Surrogate-model predictions

Task: estimate the ML-predicted r2SCAN+rVV10 result for a cubic PbS(111)/α-GaGeTe(0001) stack.
Answer: work per unit area to separate the interface into two free surfaces 0.27 J/m^2

Task: estimate the ML-predicted r2SCAN+rVV10 result for a hexagonal WC(10-10)/cubic CoAl2O4(100) stack (remark: this method failed a lab check: work of separation).
Answer: work per unit area to separate the interface into two free surfaces 1.7 J/m^2

Q: What does ML-predicted r2SCAN+rVV10 give for a tetragonal Nb5Te4(110)/orthorhombic Cu3Sn(100) stack?
A: The work per unit area to separate the interface into two free surfaces is 1.09 J/m^2.

Task: estimate the ML-predicted r2SCAN+rVV10 result for an orthorhombic YSi(010)/η′-Cu6Sn5(110) stack.
Answer: work per unit area to separate the interface into two free surfaces 2.18 J/m^2

Q: What does ML-predicted r2SCAN+rVV10 give for P4/nmm ZrS(001) on C2/m As2Te3(001) (remark: this method failed a lab check: work of separation)?
A: The work per unit area to separate the interface into two free surfaces is 0.6 J/m^2.

Task: estimate the ML-predicted r2SCAN+rVV10 result for Bi(0001)/thortveitite-type Sc2Si2O7(110) (remark: this method failed a lab check: a work of adhesion's change between two substrates).
Answer: reversible work per unit area to separate the interface into two free surfaces 0.27 J/m^2

Q: What does ML-predicted r2SCAN+rVV10 give for a rock-salt NiO(100)/orthorhombic SrSnO3(010) stack?
A: The work per unit area to separate the interface into two free surfaces is 2.39 J/m^2.

Q: What does ML-predicted r2SCAN+rVV10 give for a rock-salt LiI(100)/orthorhombic Sr3P4(100) stack?
A: The work per unit area to separate the interface into two free surfaces is 0.68 J/m^2.

Task: estimate the ML-predicted r2SCAN+rVV10 result for a tetragonal MoSi2(101)/body-centered tetragonal In(101) stack.
Answer: work per unit area to separate the interface into two free surfaces 1.67 J/m^2

Task: estimate the ML-predicted r2SCAN+rVV10 result for RuAl(110)/O-terminated delafossite-type PdCoO2(0001) (remark: this method has passed no lab check, and failed one on pairs that react).
Answer: reversible work per unit area to separate the interface into two free surfaces 3.73 J/m^2

Task: estimate the ML-predicted r2SCAN+rVV10 result for a cubic SrTl(111)/orthorhombic Ge2ON2(110) stack (remark: this method failed a lab check: work of separation).
Answer: work per unit area to separate the interface into two free surfaces 2.69 J/m^2

Q: What does ML-predicted r2SCAN+rVV10 give for a L12 ScRh3(110)/α-SrTa2O6(100) stack (remark: this method failed a lab check: work of separation)?
A: The work per unit area to separate the interface into two free surfaces is 1.81 J/m^2.